Neural-network predictions

SrSn0.25Zr0.75O3/NaNbO3 heterostructure, strained to SrTiO3 (001); an ML model of a dielectric-dependent hybrid + spin-orbit coupling (remark: this method failed a lab check); conduction-band edge of NaNbO3 above that of SrZr0.75Sn0.25O3: -2.6 eV
NaSbO3/NaSb0.75Ta0.25O3 heterostructure, strained to SrGeO3 (001); an ML model of a dielectric-dependent hybrid + spin-orbit coupling (remark: this method failed a lab check); conduction-band edge of NaTa0.25Sb0.75O3 above that of NaSbO3: 1.0 eV
β-In0.25Al0.75GaO3/β-Al0.25In0.5Ga1.25O3 heterostructure, strained to β-Al1.5Ga0.5O3 (−201); an ML model of a dielectric-dependent hybrid + spin-orbit coupling (remark: this method failed a lab check); conduction-band edge of β-Al0.25In0.5Ga1.25O3 above that of β-Al0.75In0.25GaO3: -0.6 eV
Pb0.5Sr0.5HfO3/Ba0.5Sr0.5Zr0.75Sn0.25O3 heterostructure, strained to SrTiO3 (001); an ML model of a dielectric-dependent hybrid + spin-orbit coupling (remark: this method failed a lab check); conduction-band edge of Ba0.5Sr0.5Zr0.75Sn0.25O3 above that of Sr0.5Pb0.5HfO3: 0.8 eV
β-In0.5Al0.5GaO3/β-Ga1.25Al0.75O3 heterostructure, strained to β-AlIn0.25Ga0.75O3 (010); an ML model of a dielectric-dependent hybrid + spin-orbit coupling (remark: this method failed a lab check); conduction-band edge of β-Al0.75Ga1.25O3 above that of β-Al0.5In0.5GaO3: 0.9 eV
PbZr0.25Hf0.75O3/Sr0.5Pb0.5SnO3 on KTa0.75Sb0.25O3(001); an ML model of a dielectric-dependent hybrid + spin-orbit coupling (remark: this method failed a lab check); conduction-band edge of Sr0.5Pb0.5SnO3 above that of PbZr0.25Hf0.75O3: 0.0 eV
Ba0.5Ca0.5Sn0.5Ti0.5O3/BaTiO3 heterostructure, strained to SrHf0.25Ti0.75O3 (001); an ML model of a dielectric-dependent hybrid + spin-orbit coupling (remark: this method failed a lab check); conduction-band edge of BaTiO3 above that of Ba0.5Ca0.5Sn0.5Ti0.5O3: -1.2 eV
Na0.5Ag0.5SbO3/LaGaO3 on LaGaO3(001); an ML model of a dielectric-dependent hybrid + spin-orbit coupling (remark: this method failed a lab check); conduction-band edge of LaGaO3 above that of Na0.5Ag0.5SbO3: 3.6 eV
Pb0.5Ca0.5HfO3/KNb0.25Ta0.75O3 heterostructure, strained to PrScO3 (001); an ML model of a dielectric-dependent hybrid + spin-orbit coupling (remark: this method failed a lab check); conduction-band edge of KTa0.75Nb0.25O3 above that of Ca0.5Pb0.5HfO3: -2.0 eV
β-Ga1.75In0.25O3/β-Ga0.75Al1.25O3 heterostructure, strained to β-Al0.5In0.25Ga1.25O3 (010); an ML model of a dielectric-dependent hybrid + spin-orbit coupling (remark: this method failed a lab check); conduction-band edge of β-Al1.25Ga0.75O3 above that of β-In0.25Ga1.75O3: 1.5 eV
KNb0.5Ta0.5O3/KSb0.5Nb0.5O3 heterostructure, strained to CaHfO3 (001); an ML model of a dielectric-dependent hybrid + spin-orbit coupling (remark: this method failed a lab check); conduction-band edge of KNb0.5Sb0.5O3 above that of KTa0.5Nb0.5O3: 0.8 eV
CaZrO3/Pb0.5Ca0.5SnO3 heterostructure, strained to Ba0.5Pb0.5TiO3 (001); an ML model of a dielectric-dependent hybrid + spin-orbit coupling (remark: this method failed a lab check); conduction-band edge of Ca0.5Pb0.5SnO3 above that of CaZrO3: -1.6 eV
β-Ga0.5Al1.5O3/β-Ga2O3 heterostructure, strained to β-In0.25Ga1.75O3 (010); an ML model of a dielectric-dependent hybrid + spin-orbit coupling (remark: this method failed a lab check); conduction-band edge of β-Ga2O3 above that of β-Al1.5Ga0.5O3: -1.4 eV
Bi0.5Y0.5InO3/PbTiO3 heterostructure, strained to PrScO3 (001); an ML model of a dielectric-dependent hybrid + spin-orbit coupling (remark: this method failed a lab check); conduction-band edge of PbTiO3 above that of Y0.5Bi0.5InO3: -1.5 eV
AgNbO3/Ag0.5K0.5NbO3 heterostructure, strained to KTaO3 (001); an ML model of a dielectric-dependent hybrid + spin-orbit coupling (remark: this method failed a lab check); conduction-band edge of K0.5Ag0.5NbO3 above that of AgNbO3: 0.0 eV
Ca0.5Sr0.5SnO3/SrHfO3 heterostructure, strained to KNbO3 (001); an ML model of a dielectric-dependent hybrid + spin-orbit coupling (remark: this method failed a lab check); conduction-band edge of SrHfO3 above that of Sr0.5Ca0.5SnO3: 1.9 eV